At the ML-r2SCAN meta-GGA level, a (21-34) slab of rhombohedral MnZr6O12 (space group R-3) shows a directionally averaged tensile surface stress of 1.23 N/m.